Estimated by a model fitted to DFT

At the ML-r²SCAN+rVV10 level, Fm-3m Ar(110) on I-4 Cu2ZnSnS4(100) shows a W$_{sep}$ of 0.15 J/m^2.